Estimates, from a fitted model

In Cu3SbS3.8Te0.2 the ML-estimated fundamental band gap is 0.9 electronvolts at room temperature.
Ga2SiSb2O4F12    ML-estimated Vickers hardness    5.7 gigapascals
Bear in mind that La2TmN3 has an ML-estimated nanoindentation hardness of 8.2 GPa.
intermetallic TaRuMoW has a room-temperature ML-estimated hardness of 1039 HV.
By comparison, the ML-estimated total thermal conductivity of the zirconium titanium sulfide Zr0.38Ti0.62S3 is 3.14 W/(m K).
the dysprosium strontium holmium oxide Dy2SrHo2O7    ML-estimated shear modulus    62 GPa
Exercise 4. Use the fact that the ML-estimated band gap of the sodium chromium lead oxide Na2Cr2PbO8 is 2.34 eV.
In addition, the ML-estimated volume per atom of AgFeBV2O11 is 13.76 Å³.